Values estimated by a neural network for materials that may not exist (not simulated directly).

formula	method	result
ε-GaSe(0001) deposited on MgTe(10-10), coincidence cell 2	ML-r2SCAN+rVV10 with HSE06 band edges	valence band offset (GaSe relative to MgTe) 0.4 eV
MgSb2O6(100) deposited on ScAuSn(110)	ML-r2SCAN+rVV10 with HSE06 band edges	valence band offset (MgSb2O6 relative to ScAuSn) -3.5 eV